Estimated by a model fitted to DFT

| Formula | Method | Remark | Result |
|---|---|---|---|
| Ibam Ti6Ge5(010) on Fm-3m Rb2S(110) | ML-estimated r2SCAN+rVV10 | this method failed a lab check: work of separation | work of separation (WoS) 1.01 J/m^2 |
| P-31m Ta2N(10-10) on I4/mmm NbGa3(112) | ML-estimated r2SCAN+rVV10 | - | work of separation (WoS) 3.64 J/m^2 |
| rock-salt LaBi(100) on top of tetragonal Hf2Si(211) | ML-estimated r2SCAN+rVV10 | - | work of separation (WoS) 1.81 J/m^2 |
| cubic ThN(100) on top of tetragonal SnO(001) | ML-estimated r2SCAN+rVV10 | this method failed a lab check: work of separation | work of separation (WoS) 1.02 J/m^2 |
| fcc Au(100) on top of L12 Ni3Si(110) | ML-estimated r2SCAN+rVV10 | - | work of separation (WoS) 3.27 J/m^2 |
| 413 MAX phase AlTi4N3(0001) on top of monoclinic Te2O5(001) | ML-estimated r2SCAN+rVV10 | this method failed a lab check: work of separation | work of separation (WoS) 3.98 J/m^2 |
| cubic HfRu(110) on top of rhombohedral SrCN2(01-12) | ML-estimated r2SCAN+rVV10 | this method failed a lab check: work of separation | work of separation (WoS) 1.19 J/m^2 |
| Sr(001)/Mo2B(101) interface | ML-estimated r2SCAN+rVV10 | this method has passed no lab check, and failed one on pairs that react | interfacial cleavage energy 2.05 J/m^2 |
| Rh(111)/CoSi2(110) interface | ML-estimated r2SCAN+rVV10 | this method has passed no lab check, and failed one on pairs that react | interfacial cleavage energy 4.64 J/m^2 |
| F-43m AlP(110) on Immm K2PtS2(001) | ML-estimated r2SCAN+rVV10 | - | work of separation (WoS) 0.28 J/m^2 |
| P-6m2 WC(11-20) on Fd-3m ZnGa2O4(111) | ML-estimated r2SCAN+rVV10 | this method failed a lab check: work of separation | work of separation (WoS) 3.29 J/m^2 |
| Pna21 BeSiN2(010) on P63/mmc InSe(0001) | ML-estimated r2SCAN+rVV10 | - | work of separation (WoS) 0.38 J/m^2 |
| orthorhombic SrH2(011) on top of orthorhombic Y3TaO7(100) | ML-estimated r2SCAN+rVV10 | - | work of separation (WoS) 1.25 J/m^2 |
| hexagonal Nb3S4(11-20) on top of orthorhombic AlInN2(010) [wurtzite (10-10)] | ML-estimated r2SCAN+rVV10 | this method failed a lab check: work of separation | work of separation (WoS) 1.32 J/m^2 |
| Pm-3n Nb3Au(100) on Fm-3m Cs2PtCl6(111) | ML-estimated r2SCAN+rVV10 | this method failed a lab check: work of separation | work of separation (WoS) 1.64 J/m^2 |
| rhombohedral Sb(0001) on top of cubic FeNi3(111) | ML-estimated r2SCAN+rVV10 | - | work of separation (WoS) 1.78 J/m^2 |
| orthorhombic K2Se3(100) on top of tetragonal ZnGeP2(110) | ML-estimated r2SCAN+rVV10 | - | work of separation (WoS) 0.77 J/m^2 |
| rock-salt PaAs(100) on top of defect chalcopyrite ZnIn2Se4(100) | ML-estimated r2SCAN+rVV10 | this method failed a lab check: work of separation | work of separation (WoS) 0.99 J/m^2 |
| orthorhombic MoP2(111) on top of tetragonal TiAl(110) | ML-estimated r2SCAN+rVV10 | - | work of separation (WoS) 3.21 J/m^2 |
| fcc Cu(100) on top of rhombohedral Bi2Te2Se(0001) | ML-estimated r2SCAN+rVV10 | this method failed a lab check: work of separation | work of separation (WoS) 1.05 J/m^2 |
| trigonal CaMg2Sb2(0001) on top of rhombohedral Ba2PCl(0001) | ML-estimated r2SCAN+rVV10 | - | work of separation (WoS) 0.46 J/m^2 |
| tetragonal MoO2(001) on top of tetragonal BaNb7O9(001) | ML-estimated r2SCAN+rVV10 | - | work of separation (WoS) 1.49 J/m^2 |
| cubic SrPd2(110) on top of hexagonal Nb2GaC(10-10) | ML-estimated r2SCAN+rVV10 | - | work of separation (WoS) 2.27 J/m^2 |
| Sr(001)/MgWO4(−111) interface | ML-estimated r2SCAN+rVV10 | this method failed a lab check: a work of adhesion's change between two substrates | interfacial cleavage energy 1.45 J/m^2 |